Estimates, from a fitted model

Columns: ML-estimated band gap energy [electronvolts]; ML-estimated highest optical phonon frequency [cm⁻¹]
Mn0.43Mg0.57SiN2 3.90 962
BaCu0.1Ag1.9GeSe4 1.58 284
AlAs0.4Sb0.6 1.65 362
TiSeO 0.51 581
K3B6Cl0.92I0.08O10 6.75 1443
BaHo2Al2O7 5.77 765
O12 S1 Te3 Zn3 4.11 961
As1 Cs1 Na2 0.70 162
K2AgSrSe4 1.57 216
Ga2 Se11 Sn1 Sr6 2.16 278
Fe11Si19 0.68 507
AgHg0.9Cd0.1PS4 2.42 539
Ge1 Li2 Mg1 Se4 2.34 373
Ag1 Cl1 Hg1 Se1 2.18 269
Ga2 Se8 Sr5 2.45 258
Sn0.86TePb0.14 0.12 51.0
La0.65Y1.35Zr2O7 4.97 786
Li9N0.9S3.1 3.16 562
Ag1 Bi2 Br1 Cl9 K3 2.69 278
AsNb6O25Sb3 3.58 982
Ir1 O3 Sb1 1.54 671
Cs2 I6 O18 Pd1 2.04 855
CdLiS4Sb 2.40 398
Al1 O2 Se1 Y1 [Cmc21, orthorhombic] 3.57 709